Crystal & Symmetry & Functional & Remark & Maximum zone-center phonon frequency (no LO-TO splitting) [cm⁻¹] \\
\hline
ThTi$_{3}$O$_{8}$ (thorium titanium oxide) & P2/c & ML-hybrid DFT (HSE06) & without LO-TO splitting & 831 \\
ZnCd$_{2}$Te$_{3}$ (zinc cadmium telluride) & Cmc2$_{1}$ & ML-r2SCAN+rVV10 & without LO-TO splitting & 177 \\
Hf$_{3}$TiO$_{8}$ (hafnium titanium oxide) & Pmma & ML-DFT (r2SCAN) & without LO-TO splitting & 789 \\
TbB$_{3}$S$_{6}$ & Pbcn & ML-DFT (r2SCAN) & without LO-TO splitting & 911 \\
GaCdAsS & Pca2$_{1}$ & ML-DFT (r2SCAN) & without LO-TO splitting & 314 \\
Ba$_{2}$NiOsO$_{6}$ (barium nickel osmium oxide) & I4/mmm & ML-DFT (r2SCAN) & without LO-TO splitting & 748 \\
LaYIrO$_{6}$ (lanthanum yttrium iridium oxide) & P$\bar{3}$1c & ML-DFT (r2SCAN) & without LO-TO splitting & 714 \\
NaBa4Ru3O12 & P63mc & ML-DFT (r2SCAN) & without LO-TO splitting & 767 \\